Approximate values: calculated results with some random noise added.

If approximate hybrid DFT (HSE06) is used for a carbon–carbon defect pair (C_i–C_i) in cubic diamond (carbon), the resulting Eb (neutral defects, positive means attraction) is about 7.31 eV.
The approximate hybrid DFT (HSE06) data give the Eb (neutral defects, positive means attraction) for a vacancy–vacancy defect pair (VO–VO) in rutile tin dioxide (No. 136) as 1.02 eV.
The short answer is that the approximate hybrid DFT (HSE06) Eb (neutral defects, positive means attraction) for Ca on Ga's site next to Mn on Ga's site in wurtzite GaN (P63mc) is 0.95 eV.
The approximate hybrid DFT (HSE06) data give the Eb (neutral defects, positive means attraction) for an arsenic–hydrogen defect pair (As_N–H_i) in wurtzite gallium nitride (No. 186) as 0.1 eV.
The approximate hybrid DFT (HSE06) data give the Eb (neutral defects, positive means attraction) for a potassium–yttrium defect pair (KSn–YSn) in α-tin monoxide as 1.33 eV.
The Eb (neutral defects, positive means attraction) for a strontium–strontium defect pair (SrLa–SrLa) in rhombohedral LAO (No. 167), according to approximate hybrid DFT (HSE06), is 0.40 eV.
Checked the approximate hybrid DFT (HSE06) Eb (neutral defects, positive means attraction) for Ga on Al's site next to Mg on Al's site in wurtzite AlN (P63mc) and got 0.08 eV.
The Eb (neutral defects, positive means attraction) obtained with approximate hybrid DFT (HSE06) for a calcium–zirconium defect pair (CaHf–ZrHf) in monoclinic hafnia (remark: the host may rearrange around Ca_Hf–Zr_Hf(0); the host may rearrange around Ca_Hf(0)) is about -0.21 eV.
Estimated Eb (neutral defects, positive means attraction) for an iron–beryllium defect pair (Fe_Ga–Be_i) in wurtzite gallium nitride (No. 186) (approximate hybrid DFT (HSE06)): about 2.8 eV.
The short answer is that the approximate hybrid DFT (HSE06) Eb (neutral defects, positive means attraction) for a beryllium–sulfur defect pair (BeGa–SAs) in zinc-blende gallium arsenide (No. 216) is 1.68 eV.
For a fluorine–titanium defect pair (FO–TiHf) in hafnia (No. 29), the Eb (neutral defects, positive means attraction) expected from approximate hybrid DFT (HSE06) is 1.9 eV.
With the approximate hybrid DFT (HSE06) functional, the Eb (neutral defects, positive means attraction) for a carbon–oxygen defect pair (C_Ge–O_i) in diamond-cubic germanium works out to 0.13 eV.
For the Eb (neutral defects, positive means attraction) for an aluminum–nitrogen defect pair (AlGe–NO) in alpha-quartz germania, the approximate hybrid DFT (HSE06) value is about 1.23 eV.
For reference, the approximate hybrid DFT (HSE06) Eb (neutral defects, positive means attraction) for an aluminum–arsenic defect pair (AlGa–AsN) in wurtzite gallium nitride (No. 186) is -0.05 eV.
The approximate hybrid DFT (HSE06) prediction for the Eb (neutral defects, positive means attraction) of F on O's site next to interstitial O in alpha-Al2O3 (R-3c) (remark: F_O–O_i(0) has rearranged away from the named sites) is about 5.2 eV.
For the Eb (neutral defects, positive means attraction) for a carbon–nitrogen defect pair (CO–NO) in baddeleyite (zirconium dioxide) (remark: a level of C_O–N_O may be missing), the approximate hybrid DFT (HSE06) value is 2.80 eV.
For a system consisting of a vacancy–vacancy defect pair (VO–VO) in tetragonal STO (remark: sensitive to the host's soft mode; the perfect host can distort, which the reference lacks; v_O–v_O(+4) may not be converged), the approximate hybrid DFT (HSE06) Eb (neutral defects, positive means attraction) is -0.3 eV.
At the approximate hybrid DFT (HSE06) level, the Eb (neutral defects, positive means attraction) for an indium–chromium defect pair (In_Si–Cr_i) in diamond cubic silicon (No. 227) is about 1.30 eV.
